README: all listed values are machine-learned estimates of what the stated method would give and should not be cited as calculations or measurements. Some random noise has been added.

With exchange and correlation described by ML-r2SCAN+rVV10, the relaxed adhesion energy (work per area to split the interface, minimized over which surface keeps the impurity) for Zr-terminated strontium zirconate (101) covered first with an amount of oxygen equivalent to 2/3 ML and then with chromium(110) (remark: this method failed a lab check: a work of adhesion's change between two substrates) is 1.3 J m⁻².
The ML-r2SCAN prediction for the interfacial segregation energy (energy at the preferred interface site, taking the semiconductor interior as zero) of one nitrogen atom in place of a host Si atom at the interface that SiGe(100) forms with Ru₂Si (Co2Si type) (remark: an idealized interface) is -2.5 eV.
The ML-HSE06 data give the pair binding energy for neutral pair from neutral constituents (positive means attraction) for Ag on Ge's site next to Mg on Ge's site in zinc-blende SiGe (F-43m, an ordered alloy) as about 0.8 eV.
Within ML-HSE06, the association energy for neutral pair from neutral constituents (energy cost of separating the pair) for Be on Ge's site next to interstitial Nb in zinc-blende SiGe (F-43m, an ordered alloy) comes to 2.07 eV.
ML-HSE06 | a substitutional S dopant paired with a substitutional Ru dopant in α-germanium | binding energy E_b for neutral pair from neutral constituents (> 0 is attractive) | 1.4 eV
For the iron(110)/Co-terminated cobalt monosilicide (111) junction incorporating 1/3 ML of hydrogen (remark: not checked against measurements), ML-r2SCAN gives the work of separation as 4.3 J m⁻².
With ML-r2SCAN, the work of separation (relaxed, with the impurity staying on whichever surface gives the lower energy) for the CuPd(110)/zinc gallate (001) stack with 5.8 atoms/nm² of boron between the layers (remark: not checked against measurements) is 2.25 J m⁻².
The short answer is that the ML-r2SCAN+rVV10 relaxed interfacial work of separation for an overlayer of palladium(111) on beryllium aluminate (100) with 0.55 ML of carbon at the buried interface (remark: this method failed a lab check: a work of adhesion's change between two substrates) is 1.0 J m⁻².
In the case of a hydrogen–boron defect pair (H_{O}–B_{Sr}) in antiferrodistortive SrTiO3, the complex binding energy (energy released on pairing) for neutral defects from ML-HSE06 is 0.64 eV.
At the ML-HSE06 level, the pairing energy for neutral pair from neutral constituents (energy cost of separating the pair) for a vacancy of O next to Si on Zn's site in wurtzite ZnO (P63mc) is -0.2 eV.
Here the relaxed work of separation (impurity left on the energetically preferred surface) for titanium nitride (001) bonded to Al-terminated vanadium aluminum carbide (0001) with boron impurities at 1.0e15 cm⁻² in between (remark: this method has passed no lab check, and failed one on pairs that react) is given by ML-r2SCAN+rVV10 as 2.2 J m⁻².
